Please note that all values here are machine-learned estimates of the indicated method's results, not actual calculations or measurements. Some random noise has been added.

[ML-predicted HSE06] The neutral-pair binding energy (positive when the pair is more stable than its separate neutral parts) for an interstitial Zr atom directly beside an extra Cl atom between lattice sites in zircon, ZrSiO4 is about 5.81 eV.
The ML-predicted HSE06 data give the neutral complex binding energy for an interstitial Hf atom immediately neighbouring substitutional Co on the Al site in θ-Al2O3 as about 5.58 eV.
For the association energy (energy released on pairing, with all species neutral) of Bi occupying one Si site as a nearest neighbour of substitutional Pd on the Si site in SiGe (F-43m), ML-predicted HSE06 yields about 1.1 eV.
For the Pt_i defect added to a complex of one vacancy and four As on adjoining lattice sites in Si (Fd-3m) (remark: all defects neutral), the incremental interstitial binding energy at the ML-predicted HSE06 level of theory is 2.0 eV.
For W(110) on rock salt-type NbC(110) with an amount of O equivalent to 1/2 ML between them (remark: not checked against measurements), we find the ML-predicted r2SCAN relaxed separation energy per unit area to be 2.20 J/m².
The value we adopt for the ML-predicted HSE06 binding energy (separated minus paired, all defects neutral) of Ni at an interstitial site immediately neighbouring the C-on-Ge substitution in SiGe, ordered as zinc blende (the real alloy is random) is about 0.4 eV.
In this work, the segregation energy (best interface site versus semiconductor bulk, negative values favour pile-up) for IrGa on Si(110) with Sn on the Si sublattice at the interface (remark: an idealized interface) at the ML-predicted r2SCAN level is about -0.94 eV.
Our ML-predicted HSE06 estimate of the pair binding strength (energy by which the neutral pair lies below its separate neutral constituents) for the Ti-on-Si substitution adjacent to a vacancy on the O sublattice in zircon, ZrSiO4 is 0.43 eV.
